These calculated values have been blurred a little, so none is exact

Within approximate HSE06, Si on Hf's site next to Ta on Hf's site in ferroelectric orthorhombic HfO2 (remark: the host may rearrange around Si_Hf–Ta_Hf(+3)) is found to have a +3/+2 charge-state transition energy above the VBM of 0.61 eV.
Within approximate HSE06, Zn on Ga's site next to a vacancy of Ga in wurtzite GaN (P63mc) (remark: Zn_Ga–v_Ga can rearrange into a lower defect) is found to have a binding energy (attraction positive) for Zn_Ga(-1) + v_Ga(-2) → Zn_Ga–v_Ga(-3) of -0.4 eV.